Neural-network predictions for real and hypothetical materials.

Crystal, Symmetry, Case, Theory, Remark, Result
Cs3SrCd2Br9, P-3m1, -, ML-r2SCAN+rVV10, -, effective hole mass 1.3 mₑ
YNbO4, I41/a, Zr on Y's site, ML-HSE06, further charges may be stable, (0/+) thermodynamic transition level above the valence band edge 4.5 eV
rhombohedral HoOF, -, -, ML-r2SCAN, -, static dielectric constant κ 12
NbRh₃ contact to AlP (001), -, -, ML-r2SCAN, -, interface energy per unit area 0.5 J/m2
Au₂Ga contact to Ga₂AsSb (001), -, -, ML-r2SCAN, -, interface energy per unit area 0.4 J/m2
Si₀.₄₁Mg₀.₃Ti₀.₁₉Al₀.₁O₁.₄₆N₀.₁₂₇ glass, -, -, ML-r2SCAN with HSE06's shift, a learned potential made the glass; this method failed a lab check, predicted Tauc bandgap Eg 4.3 eV
monoclinic Cu₂Al₂Se₃S, "C2, monoclinic", As-on-Se substitution (AsSe), ML-HSE06, further charges may be stable, (-/0) thermodynamic transition level above the valence band edge 0.8 eV
monolayer ZrS₂ supported on Au (111), -, -, ML-r2SCAN+rVV10 with HSE06 band edges, this method failed a lab check, n-type SBH 0.3 eV